Surrogate-model predictions

Within ML-estimated r2SCAN+rVV10, Cmce BaB2Se6(001) on Fm-3m NaCl(100) is found to have a work of separation W$_{sep}$ of 0.19 J/m^2.

Within ML-estimated r2SCAN+rVV10, the hexagonal iron monostannide (0001)/double perovskite tricalcium tungstate (001) interface (remark: this method failed a lab check: work of separation) is found to have a work of separation W$_{sep}$ of 1.1 J/m^2.

the delafossite PtCoO$_{2}$(0001)/cubic LaPt$_{2}$(111) interface was studied in ML-estimated r2SCAN+rVV10, where its work of separation W$_{sep}$ equals 4.82 J/m^2.

Within ML-estimated r2SCAN+rVV10, the CuAu-type NbIr(110)/rhombohedral Ba$_{3}$Nb$_{2}$O$_{8}$(01$\bar{1}$2) interface (remark: this method failed a lab check: work of separation) is found to have a work of separation W$_{sep}$ of 1.55 J/m^2.

the bct indium(101)/orthorhombic calcium stannate (010) interface was studied in ML-estimated r2SCAN+rVV10 (remark: this method failed a lab check: work of separation), where its work of separation W$_{sep}$ equals 1.14 J/m^2.

Within ML-estimated r2SCAN+rVV10, Pnnm PtO2(010) on F-43m BN(110) is found to have a work of separation W$_{sep}$ of 2.2 J/m^2.

the tetragonal cobalt distannide (100)/hexagonal Ta$_{2}$AlC(0001) interface was studied in ML-estimated r2SCAN+rVV10, where its work of separation W$_{sep}$ equals 3.01 J/m^2.

the A15 Nb$_{3}$Te(110)/orthorhombic calcium titanate (001) interface was studied in ML-estimated r2SCAN+rVV10 (remark: this method failed a lab check: work of separation), where its work of separation W$_{sep}$ equals 2.38 J/m^2.

the hexagonal samarium(0001)/monoclinic niobium diantimonide (20$\bar{1}$) interface was studied in ML-estimated r2SCAN+rVV10, where its work of separation W$_{sep}$ equals 2.41 J/m^2.

tungsten(110) on a potassium magnesium fluoride (110) substrate was studied in ML-estimated r2SCAN+rVV10 (remark: this method failed a lab check: a work of adhesion's change between two substrates), where its work of separation W$_{sep}$ equals 0.73 J/m^2.

Within ML-estimated r2SCAN+rVV10, the hexagonal SrTa$_{4}$O$_{11}$(10$\bar{1}$2)/cubic copper(I) iodide (110) interface is found to have a work of separation W$_{sep}$ of 0.69 J/m^2.

the tetragonal tungsten disilicide (110)/hexagonal cadmium(10$\bar{1}$1) interface was studied in ML-estimated r2SCAN+rVV10, where its work of separation W$_{sep}$ equals 1.97 J/m^2.

Sc(0001) on ZnO(10−10) (wurtzite structure) was studied in ML-estimated r2SCAN+rVV10 (remark: this method failed a lab check: a work of adhesion's change between two substrates), where its work of separation W$_{sep}$ equals 2.68 J/m^2.

the cubic iridium(110)/rhombohedral KNdS$_{2}$(10$\bar{1}$1) interface was studied in ML-estimated r2SCAN+rVV10 (remark: this method failed a lab check: work of separation), where its work of separation W$_{sep}$ equals 1.61 J/m^2.

Within ML-estimated r2SCAN+rVV10, the α-V$_{3}$S(110)/monoclinic Ag$_{2}$SiS$_{3}$(001) interface (remark: this method failed a lab check: work of separation) is found to have a work of separation W$_{sep}$ of 1.34 J/m^2.

Within ML-estimated r2SCAN+rVV10, the rhombohedral PtTe(0001)/hexagonal beryllium oxide (10$\bar{1}$0) interface (remark: this method failed a lab check: work of separation) is found to have a work of separation W$_{sep}$ of 0.32 J/m^2.